Rough figures, taken from calculations and perturbed at random

approximate HSE06 run on GaAs (gallium arsenide), beryllium at the gallium position next to copper at the gallium position finished: binding energy (positive if they attract) (between neutral defects) = -0.09 eV